Surrogate-model predictions

ML-r²SCAN+rVV10 predicts that R-3m LiCoO2(10-14) on Pm-3m PbTiO3(100) has a work of interfacial separation of 2.4 J/m2.
ML-r²SCAN+rVV10 predicts that Fe(110)/KCl(110) (remark: this method failed a lab check: a work of adhesion's change between two substrates) has a work of separation (WoS) of 0.6 J/m2.